Rough figures, taken from calculations and perturbed at random.

Note that the approximate DFT (r2SCAN) formation energy of a vacancy for niobium-vacancy-assisted migration of niobium-site tungsten in bcc niobium metal is about 2.64 eV.
Within the approximate hybrid DFT (HSE06) approximation, the band offset CBM(Ge) − CBM(Si) for the interface of Ge on Si(110) takes the value about 0.1 eV.
Approximate r²SCAN+rVV10 with HSE06 band edges puts the band offset CBM(LaOCl) − CBM(PbBi2Te4) for a LaOCl/PbBi2Te4 van der Waals heterostructure at about 2.54 eV.
Our approximate HSE06+SOC estimate of the band offset CBM(Si) − CBM(Si0.875Ge0.125) for Si1−xGex (x = 0.125)/Si (substrate: Si0.75Ge0.25(001)) is -0.09 eV.
Using approximate r²SCAN+rVV10 with HSE06 band edges, we find that the band offset VBM(LaAlO3) − VBM(Ga2AsP) for Pm-3m LaAlO3(110) on P-4m2 Ga2AsP(100) [zincblende (110)] is about -3.7 eV.
The band offset VBM(ZnS) − VBM(GeTe) for hexagonal ZnS(10-10) [4H polytype]/cubic GeTe(111), according to approximate r²SCAN+rVV10 with HSE06 band edges, is -1.7 eV.
With approximate r²SCAN (VASP, relaxed), the electron Schottky barrier shift Δφ_Bn for the B-doped a-Ti0.33(Si,Ge)0.67/Si0.5Ge0.5 interface (sample 4, dopant on Si site 2 in layer 1, coordination 2 Ti + 2 Ge + 2 Si) is about 0.2 eV.
Checked the approximate r²SCAN+rVV10 with HSE06 band edges band offset CBM(BiI3) − CBM(GeSe) for a BiI3/GeSe van der Waals heterostructure and got about -1.4 eV.
In this work, the relative energy when substituting for N in the first Al0.25Ga0.75N atomic layer (main interface site = 0) for Te replacing N at the interface between Al0.25Ga0.75N and the GaN(0001) substrate (2.85×10¹⁴/cm²) at the approximate DFT (r2SCAN) level is 0.1 eV.
The approximate r²SCAN+rVV10 functional places the W_sep for the Zn(0001)–MgTiO3(10−14) interface (remark: this method failed a lab check: a work of adhesion's change between two substrates) at 0.80 J/m2.
